Learned estimates of DFT results for real and hypothetical materials.

formula & symmetry & functional & result \\
\hline
tetragonal Y$_{2}$Ag$_{2}$Zn & P4/mbm & ML-r2SCAN meta-GGA & ρλ product along the best axis 9.8 ×10⁻¹⁶ Ω m² \\
tetragonal Ba$_{4}$As$_{2}$O & I4/mmm & ML-r2SCAN shifted to the HSE06 gap & RI at 589 nm (polarization ⊥ c) 3.17 \\
LaRu2Zn2C & P4/mmm & ML-r2SCAN meta-GGA & imaginary part of the interband dielectric function at 1.25 eV 23.9 \\
rhombohedral ScHf$_{3}$N$_{4}$ & R$\bar{3}$m & ML-r2SCAN meta-GGA & reflectivity (450 nm) 58.1 % \\
tetragonal La$_{2}$S & P4$_{2}$/mcm & ML-r2SCAN meta-GGA & imaginary part of the dielectric function at 633 nm 10.6 \\
cubic La$_{2}$Sr$_{6}$Ga & Fm$\bar{3}$m & ML-r2SCAN meta-GGA & figure of merit ρ$_{0λ}$ 50.4 ×10⁻¹⁶ Ω m² \\
trigonal Ba$_{3}$In$_{2}$WO$_{9}$ & P$\bar{3}$m1 & ML-r2SCAN meta-GGA & SOC-corrected cohesive energy 5.54 eV atom⁻¹ \\
Cs3Tl4SbP2O14 & P-3 & ML-r2SCAN meta-GGA & predicted direct gap E$_{g}$,dir with spin-orbit coupling included 2.93 eV \\
orthorhombic Hf$_{3}$Ni$_{4}$P$_{4}$ & Immm & ML-r2SCAN meta-GGA & Young's modulus (Y) 235 GPa \\
monoclinic Li$_{4}$P$_{2}$S$_{6}$ & C2/m & ML-r2SCAN meta-GGA & hole-polaron mass m$_{pol}$ 1.84 mₑ \\
tetragonal BaCdAg$_{2}$Se$_{2}$F$_{2}$ & P4mm & ML-r2SCAN meta-GGA & RI 2.38 \\
Ni2Zn3 & R-3m & ML-r2SCAN meta-GGA & ρ 8.46 g/cc \\